Rough figures, taken from calculations and perturbed at random

According to approximate hybrid DFT (HSE06), the (S$_{\mathrm{O}}$ + Ta$_{\mathrm{Hf}}$) complex in monoclinic hafnium(IV) oxide (remark: S_O–Ta_Hf(+5) may not be converged; the host may rearrange around S_O–Ta_Hf(+5); a level of S_O–Ta_Hf may be missing) has an ε(5+/3+) − E$_v$ of 1.27 eV.